Calculated results with some random noise added

[approximate DFT-r2SCAN] Y3Al5O12 (Ia-3d), Ta migration by the interstitial mechanism, garnet, charge +5 (remark: In r2SCAN a form with the displaced host atom further from the guest, or the host further rearranged, lies up to 0.5 eV below the lowest compact form): migration barrier (in all three dimensions) = 2.25 eV
[approximate DFT-r2SCAN] rock-salt TiC (Fm-3m), vacancy-assisted diffusion of substitutional Re on Ti sites (remark: The search reached its limit of time before it had tried every likely hop, so a lower path is likelier than usual; The C atoms round a vacancy of Ti can bond to each other in many ways, of which a search meets only some): migration barrier (in all three dimensions) = 4.16 eV
[approximate DFT-r2SCAN] InP, Ru diffusing interstitially, +1 charge state, unpaired electrons: 3 (remark: The search reached its limit of time before it had tried every likely hop, so a lower path is likelier than usual): migration barrier (in all three dimensions) = 0.77 eV
[approximate DFT-r2SCAN] SiGe (F-43m), Cr migration by the interstitial mechanism, ordered zinc-blende, charge +1, unpaired electrons: 5: migration barrier (in all three dimensions) = 1.08 eV
[approximate DFT-HSE06] 4H-SiC (P63mc), Ru diffusing interstitially, +2 charge state: migration barrier (within the (0 0 1) plane) = 3.53 eV
[approximate DFT-r2SCAN] ZnTe, Mg diffusing interstitially, +2 charge state: migration barrier (in all three dimensions) = 0.87 eV
[approximate DFT-HSE06] bixbyite In2O3 (Ia-3), Pd diffusing interstitially, +2 charge state, unpaired electrons: 2 (remark: The lowest form's or the saddle's largest moves, in the smaller cell and then in HSE06, add up to over 0.8 Å, so HSE06's value is less sure; If the spin changes on the way, to 0 unpaired electrons, the barrier in r2SCAN could be as low as 1.35 eV; If the spin changes on the way, to 0 unpaired electrons, the barrier in HSE06 could be as low as 1.25 eV): migration barrier (in all three dimensions) = 1.59 eV
[approximate DFT-r2SCAN] zircon-type HfSiO4 (I41/amd), As diffusing interstitially, +3 charge state: migration barrier (in all three dimensions) = 1.57 eV
[approximate DFT-r2SCAN] fluorite-type NiSi2 (Fm-3m), vacancy-assisted diffusion of substitutional Al on Ni sites (remark: In r2SCAN the search met a form with two or more host atoms on other elements' sites, 3.2 eV under the path's top): migration barrier (in all three dimensions) = 3.69 eV
[approximate DFT-r2SCAN] rhombohedral LaAlO3 (R-3c), Cl diffusing interstitially, -1 charge state (remark: The lowest form's or the saddle's largest moves, in the smaller cell and then in HSE06, add up to over 0.8 Å, so HSE06's value is less sure): migration barrier (in all three dimensions) = 1.41 eV
[approximate DFT-r2SCAN] CdTe, In diffusing interstitially, +3 charge state (remark: In r2SCAN a form with the displaced host atom further from the guest, or the host further rearranged, lies up to 0.6 eV below the lowest compact form): migration barrier (in all three dimensions) = 0.46 eV